## interface between W3Zr and HfSiO4
ML-r2SCAN meta-GGA results
remark: a learned potential made the glass; this method failed a lab check
effective metal work function: 4.0 eV

## interface between crystalline OsTi and HfO2
ML-r2SCAN meta-GGA results
remark: a learned potential made the glass; this method failed a lab check
effective metal work function: 4.0 eV

## interface between HfZn and HfO2, with 2 O/nm² at the interface
ML-r2SCAN meta-GGA results
remark: a learned potential made the glass; this method failed a lab check
effective metal work function: 3.6 eV

## crystalline PtC on amorphous Al2O3 with 4.5 O/nm² between them
ML-r2SCAN meta-GGA results
remark: a learned potential made the glass; this method failed a lab check
effective metal work function: 5.3 eV

## interface between Ti3Nb and HfO2
ML-r2SCAN meta-GGA results
remark: a learned potential made the glass; this method failed a lab check
effective metal work function: 3.6 eV

## interface between TaY and Al2O3, with 7 O/nm² at the interface
ML-r2SCAN meta-GGA results
remark: a learned potential made the glass; this method failed a lab check
effective metal work function: 3.1 eV

## interface between Re3Pd and Al2O3
ML-r2SCAN meta-GGA results
remark: a learned potential made the glass; this method failed a lab check
effective metal work function: 4.5 eV

## crystalline AlV on amorphous ZrO2
ML-r2SCAN meta-GGA results
remark: a learned potential made the glass; this method failed a lab check
effective metal work function: 3.7 eV

## interface between Ag3Hf and HfO2
ML-r2SCAN meta-GGA results
remark: a learned potential made the glass; this method failed a lab check
effective metal work function: 3.7 eV

## Nb3Mo on amorphous Al2O3
ML-r2SCAN meta-GGA results
remark: a learned potential made the glass; this method failed a lab check
effective metal work function: 3.9 eV

## interface between Re3Hf and HfO2
ML-r2SCAN meta-GGA results
remark: a learned potential made the glass; this method failed a lab check
effective metal work function: 3.8 eV

## interface between CoSr and HfO2
ML-r2SCAN meta-GGA results
remark: a learned potential made the glass; this method failed a lab check
effective metal work function: 3.3 eV

## interface between Ti3V and HfO2
ML-r2SCAN meta-GGA results
remark: a learned potential made the glass; this method failed a lab check
effective metal work function: 3.6 eV

## interface between crystalline Nb3TiN4 and HfO2
ML-r2SCAN meta-GGA results
remark: a learned potential made the glass; this method failed a lab check
effective metal work function: 3.7 eV

## crystalline Ni3Ru on amorphous HfO2 with 4.5 O/nm² between them
ML-r2SCAN meta-GGA results
remark: a learned potential made the glass; this method failed a lab check
effective metal work function: 5.3 eV

## interface between MgRu and ZrO2
ML-r2SCAN meta-GGA results
remark: a learned potential made the glass; this method failed a lab check
effective metal work function: 3.6 eV